Approximate values from a learned model for possibly hypothetical materials:

Task: estimate the ML-r2SCAN with HSE06 band edges result for a Ni dopant on an Al site in ordered Ga1.75Al0.25O3 [P-1, triclinic] (remark: further charges may be stable).
Answer: (0/-1) acceptor level above the valence band 2.22 eV

Q: What does ML-HSE give for a C dopant on a N site in Tb3ONSe2 [C2/m, monoclinic] (remark: further charges may be stable; 4f levels left out)?
A: The (0/-1) acceptor level above the valence band is 1.56 eV.